melt-quenched amorphous Si₄₂C₅₈ (ρ = 2.376 g/cm³) by ML-r²SCAN+rVV10 (remark: a learned potential made the glass) -> per-atom formation energy 0.42 eV atom⁻¹